Estimates for ideal, clean interfaces

When P-3m1 Co2AlSi2(0001) on Im-3m Li(110) is calculated with ML-r²SCAN+rVV10, the separation work is 2.51 J m⁻².
When Sn(101) (I4$_1$/amd) grown on RbHoO$_2$(0001) (R-3m) is calculated with ML-r²SCAN+rVV10 (remark: this method failed a lab check: work of separation), the separation work is 0.45 J m⁻².
We ran ML-r²SCAN+rVV10 on P3112 V6C5(0001) on Pm-3m LaPd3(111) and found that its separation work is 3.28 J m⁻².
We ran ML-r²SCAN+rVV10 on NbGa$_3$(112) (I4/mmm) grown on Bi$_2$O$_3$(010) (P2$_1$/c) (remark: this method failed a lab check: work of separation) and found that its separation work is 0.84 J m⁻².